Estimated by a model fitted to DFT

Calculations on the TaN (10-11) (P-6m2)/cubic CoSi2 (111) interface with surrogate r²SCAN+rVV10 yield a W_sep of 3.64 J/m2. Calculations on R-3c NdAlO3(10-14) on F-43m AlSb(110) with surrogate r²SCAN+rVV10 yield a W_sep of 1.2 J/m2. With surrogate r²SCAN+rVV10, we obtain for P-3m1 Ti2O(01-11) on Pm-3m TiRu(100) a W_sep of 4.25 J/m2. With surrogate r²SCAN+rVV10, we obtain for the HfO2 (001) (Pbca)/rock-salt KI (100) interface a W_sep of 0.46 J/m2. With surrogate r²SCAN+rVV10, we obtain for the bcc Cr (100)/monoclinic NdSe2 (100) interface (remark: this method failed a lab check: work of separation) a W_sep of 1.74 J/m2. With surrogate r²SCAN+rVV10, we obtain for the 1T-PtTe2 (0001)/L10 NbIr (110) interface a W_sep of 2.13 J/m2. Calculations on the cubic PbTiO3 (100)/monoclinic Bi2In4S9 (100) interface with surrogate r²SCAN+rVV10 yield a W_sep of 0.49 J/m2. With surrogate r²SCAN+rVV10, we obtain for the fcc Ag (110)/monoclinic ZnWO4 (110) interface (remark: this method failed a lab check: work of separation) a W_sep of 0.87 J/m2. With surrogate r²SCAN+rVV10, we obtain for the MoN (0001)–Ti (0001) interface (remark: this method has passed no lab check, and failed one on pairs that react) a W_sep of 5.88 J/m2. Calculations on the fcc Pt (100)/tetragonal Tb2O2Te (101) interface with surrogate r²SCAN+rVV10 (remark: this method failed a lab check: work of separation) yield a W_sep of 2.06 J/m2. Calculations on the cubic LaMg2 (100)/tetragonal MgSiAs2 (101) interface with surrogate r²SCAN+rVV10 (remark: this method failed a lab check: work of separation) yield a W_sep of 1.87 J/m2. With surrogate r²SCAN+rVV10, we obtain for the orthorhombic Pd3Te2 (110)/tetragonal Mn2Au (001) interface a W_sep of 2.7 J/m2. Calculations on the tetragonal Mn3Ga (001)/orthorhombic Y4C5 (100) interface with surrogate r²SCAN+rVV10 yield a W_sep of 1.87 J/m2. With surrogate r²SCAN+rVV10, we obtain for the hexagonal AlN (10-10)/wurtzite-stannite Cu2MgSiSe4 (110) interface a W_sep of 0.82 J/m2. Calculations on the tetragonal Ti5Se4 (110)/cubic TiN (100) interface with surrogate r²SCAN+rVV10 yield a W_sep of 1.04 J/m2. Calculations on the B2 TbMg (110)/trigonal SiTe2 (0001) interface with surrogate r²SCAN+rVV10 yield a W_sep of 2.09 J/m2. With surrogate r²SCAN+rVV10, we obtain for P63/mmc Co(0001) on I4/m Nb21S8(110) a W_sep of 3.98 J/m2. With surrogate r²SCAN+rVV10, we obtain for the tetragonal TiAl (001)/hexagonal BaAgSb (0001) interface (remark: this method failed a lab check: work of separation) a W_sep of 0.75 J/m2. With surrogate r²SCAN+rVV10, we obtain for the hexagonal Re (10-10)/hexagonal PtSb (10-11) interface a W_sep of 3.19 J/m2. With surrogate r²SCAN+rVV10, we obtain for the TiN (110)–RuAl (110) interface (remark: this method has passed no lab check, and failed one on pairs that react) a W_sep of 3.66 J/m2. With surrogate r²SCAN+rVV10, we obtain for the hexagonal HfB2 (10-11)/cubic Ba3SnO (110) interface a W_sep of 1.3 J/m2. Calculations on the cubic Yb (110)/tetragonal NbAs (001) interface with surrogate r²SCAN+rVV10 yield a W_sep of 2.48 J/m2. With surrogate r²SCAN+rVV10, we obtain for Im-3m W(110) on Pnma SrCO3(100) (remark: this method failed a lab check: work of separation) a W_sep of 1.02 J/m2. Calculations on the HfSi2 (101)–Ce (111) interface with surrogate r²SCAN+rVV10 (remark: this method has passed no lab check, and failed one on pairs that react) yield a W_sep of 2.88 J/m2. Calculations on the tetragonal YSi2 (001)/Heusler Co2MnGe (100) interface with surrogate r²SCAN+rVV10 yield a W_sep of 4.9 J/m2. Calculations on the D03 Fe3Si (100)/tetragonal V3B2 (201) interface with surrogate r²SCAN+rVV10 yield a W_sep of 4.79 J/m2. With surrogate r²SCAN+rVV10, we obtain for the cubic RbCaF3 (100)/trigonal CaO2H2 (0001) interface a W_sep of 0.54 J/m2. Calculations on the cubic NbO (100)/hexagonal WC (10-10) interface with surrogate r²SCAN+rVV10 yield a W_sep of 6.51 J/m2. Calculations on the hexagonal Ru (10-10)/Chevrel-phase Mo3Te4 (10-11) interface with surrogate r²SCAN+rVV10 yield a W_sep of 2.17 J/m2. With surrogate r²SCAN+rVV10, we obtain for the cubic ScAl3 (100)/fcc Ag (111) interface a W_sep of 2.28 J/m2. With surrogate r²SCAN+rVV10, we obtain for the orthorhombic Hf3AlN (001)/A15 Cr3Si (110) interface a W_sep of 4.55 J/m2. With surrogate r²SCAN+rVV10, we obtain for P63/mmc Cd(10-10) on R-3c Al2O3(01-12) (remark: this method failed a lab check: work of separation) a W_sep of 0.62 J/m2.